ML estimates for materials that may not exist.

When Na₂O₇SrU₂ (I4/mmm, no. 139) is calculated with ML-r2SCAN+U and HSE06, the ε(0) is 20. When the (01-11) surface of SnBi3 (P-3m1) is calculated with ML-r2SCAN+rVV10, the work function is 4.1 eV.